Estimates for ideal, clean interfaces

Calculations on Pm-3m NdZn(110) on R-3m Ba2NF(01-12) with estimated r2SCAN+rVV10 (remark: this method failed a lab check: work of separation) yield a work of separation of 0.56 J/m².
Calculations on RbAu (100) on top of InGaN2 (010) [wurtzite (10-10)] with estimated r2SCAN+rVV10 yield a work of separation of 1.04 J/m².
With estimated r2SCAN+rVV10, we obtain for I-42d ZnSnAs2(110) on I-42d ZnSnP2(110) a work of separation of 1.75 J/m².
With estimated r2SCAN+rVV10, we obtain for LaGa2 (10-11) on top of BaZnOS (110) (remark: this method failed a lab check: work of separation) a work of separation of 1.56 J/m².
With estimated r2SCAN+rVV10, we obtain for InOF (101) on top of ZnRh2O4 (110) a work of separation of 2.22 J/m².
Calculations on HgIn (10-14) on top of TbTe (100) with estimated r2SCAN+rVV10 yield a work of separation of 1.01 J/m².
Calculations on RuAl (110)/V-terminated V2AlC (0001) with estimated r2SCAN+rVV10 (remark: this method has passed no lab check, and failed one on pairs that react) yield a work of separation of 5.22 J/m².
With estimated r2SCAN+rVV10, we obtain for Mg (10-11) on top of BaNiO3 (10-10) (remark: this method failed a lab check: work of separation) a work of separation of 2.47 J/m².
With estimated r2SCAN+rVV10, we obtain for LaRh2 (110) on top of Y3TaO7 (100) (remark: this method failed a lab check: work of separation) a work of separation of 2.38 J/m².
With estimated r2SCAN+rVV10, we obtain for Pbcn W2C(101) on Fm-3m ThO2(111) (remark: this method failed a lab check: work of separation) a work of separation of 1.98 J/m².
Calculations on TaIr3 (100) on top of CsF (100) with estimated r2SCAN+rVV10 (remark: this method failed a lab check: work of separation) yield a work of separation of 0.68 J/m².
With estimated r2SCAN+rVV10, we obtain for TaTe2 (20-1) on top of MoP (0001) a work of separation of 2.2 J/m².
Calculations on Ta2Ni (110) on top of Ni (100) with estimated r2SCAN+rVV10 yield a work of separation of 5.5 J/m².
With estimated r2SCAN+rVV10, we obtain for C2/m Nb2Se(100) on Pnma Ca3SiO(100) (remark: this method failed a lab check: work of separation) a work of separation of 1.12 J/m².
With estimated r2SCAN+rVV10, we obtain for Pnma BaBr2(101) on P63mc GaN(10-10) a work of separation of 0.86 J/m².
With estimated r2SCAN+rVV10, we obtain for NbIr (100) on top of Y2C (0001) a work of separation of 3.73 J/m².
Calculations on Ir (001)/TeO2 (101) with estimated r2SCAN+rVV10 (remark: this method failed a lab check: a work of adhesion's change between two substrates) yield a work of separation of 1.49 J/m².
With estimated r2SCAN+rVV10, we obtain for CuPd(110) on La2O3(0001) (A-type sesquioxide structure) (remark: this method failed a lab check: a work of adhesion's change between two substrates) a work of separation of 1.1 J/m².
Calculations on BaS (100) on top of TcP3 (100) with estimated r2SCAN+rVV10 yield a work of separation of 0.51 J/m².
With estimated r2SCAN+rVV10, we obtain for hexagonal BN (0001) on top of YNiBi (110) a work of separation of 0.36 J/m².
With estimated r2SCAN+rVV10, we obtain for Fm-3m TiC(100) on P63mc KSnAs(10-10) (remark: this method failed a lab check: work of separation) a work of separation of 0.79 J/m².
Calculations on LaNi2 (111) on top of Be (0001) with estimated r2SCAN+rVV10 yield a work of separation of 2.65 J/m².
Calculations on SrTiO3 (110) on top of YF3 (010) with estimated r2SCAN+rVV10 yield a work of separation of 1.32 J/m².
With estimated r2SCAN+rVV10, we obtain for Mg (0001) on top of La10Si8O3 (10-10) a work of separation of 1.33 J/m².